{"compound": "AgAu3Zn", "space_group": "P-1", "method": "ML-r2SCAN", "imaginary dielectric function ε2 (interband only) at 0.5 eV": 92}
{"compound": "Ba2MgGa3", "space_group": "P42/mnm", "method": "ML-r2SCAN", "imaginary dielectric function ε2 (interband only) at 0.5 eV": 36}
{"compound": "Cu4SeSi", "space_group": "Imma", "method": "ML-r2SCAN", "imaginary dielectric function ε2 (interband only) at 0.5 eV": 39}
{"compound": "LaGaRhAu", "space_group": "Amm2", "method": "ML-r2SCAN", "imaginary dielectric function ε2 (interband only) at 0.5 eV": 58}
{"compound": "Ba2Si2AgGe4Pd", "space_group": "Cmc21", "method": "ML-r2SCAN", "imaginary dielectric function ε2 (interband only) at 0.5 eV": 61}
{"compound": "La12CuIn3", "space_group": "P4/mmm", "method": "ML-r2SCAN", "imaginary dielectric function ε2 (interband only) at 0.5 eV": 90}
{"compound": "Ti4CrPd3", "space_group": "P4/mmm", "method": "ML-r2SCAN", "imaginary dielectric function ε2 (interband only) at 0.5 eV": 87}
{"compound": "Ta3Mn6Pd15Rh22", "space_group": "Pmmm", "method": "ML-r2SCAN", "imaginary dielectric function ε2 (interband only) at 0.5 eV": 146}
{"compound": "LaMgNi3", "space_group": "Cmcm", "method": "ML-r2SCAN", "imaginary dielectric function ε2 (interband only) at 0.5 eV": 70}
{"compound": "CrIn5Fe3Co4Ir", "space_group": "Immm", "method": "ML-r2SCAN", "imaginary dielectric function ε2 (interband only) at 0.5 eV": 50}
{"compound": "Sc4AsSe", "space_group": "C2/m", "method": "ML-r2SCAN", "imaginary dielectric function ε2 (interband only) at 0.5 eV": 39}
{"compound": "Ba2AlBiAs", "space_group": "P21/m", "method": "ML-r2SCAN+rVV10", "imaginary dielectric function ε2 (interband only) at 0.5 eV": 6}